Estimates, from a fitted model

# ML-estimated thermal conductivity [W m⁻¹ K⁻¹]; ML-estimated formation enthalpy [eV/atom]; ML-estimated melting point [kelvin]; ML-estimated rigidity [GPa]
Fe2Se3 is 3.04, -0.35, 1050, 18.4
Cd0.84Sr0.16F2 is 1.60, -2.72, 1265, 29.7
BiAgRb2Br6 is 0.366, -1.22, 782, 8.2
Sc1.14Yb0.86Si2O7 is 5.1, -3.52, 2163, 71
Li2Hg0.92Cd0.08O2 is 3.18, -1.49, 1081, 23.3
MoCuO2 is 7.0, -1.45, 1677, 54
MnTiAs is 5.8, -0.72, 1721, 70
Nb3InP is 11.9, -0.55, 1825, 72
RhGdLi2F8 is 1.69, -3.12, 1039, 28.4
PtS6Ta2 is 14.9, -0.92, 1594, 29.9
Zn0.7728Ca0.0672Be0.04Mg0.12Se is 2.38, -1.00, 1498, 24.3
Ga4MgRb2As2Se11 is 0.64, -0.79, 934, 13.1
AgNdO2 is 4.73, -2.37, 1970, 28.1
GeC is 536, 0.12, 2030, 164
CuCr1.5Sn0.5S4 is 1.49, -0.73, 1347, 36.9
rhombohedral CdHfO3 (R-3) is 6.1, -2.83, 2143, 59
Cu0.5Ge0.92Sn0.08Pb1.75S4 is 0.59, -0.49, 1035, 18.8
La2Hf0.01Zr1.99O7 is 1.98, -3.88, 2577, 85
Zr0.3Ti0.7O2 is 3.40, -3.41, 2123, 85
BiCoS is 3.30, -0.31, 1141, 52
NaPrTi2O6 is 2.02, -3.30, 1902, 90
CuMgNiTe3 is 6.4, -0.44, 1071, 20.6
YAuSb2 is 20.0, -0.74, 1308, 27.1
Ta2GdRbO8 is 1.82, -3.12, 1885, 55
Zr3Ge4Pd3 is 7.0, -0.88, 1839, 72
CdSnP0.6As1.4 is 3.23, -0.16, 951, 25.6
Zr2Te is 6.4, -0.81, 2147, 47.5
YBAs is 14.0, -0.99, 1999, 60
SrFPbBi0.92V0.08S3 is 0.72, -1.45, 1181, 23.8
CoBi8DyCs4O17 is 0.75, -1.59, 1119, 19.6
CsO3Sb is 2.54, -1.84, 1438, 23.4
MnNdSeO is 2.90, -2.25, 1878, 37.8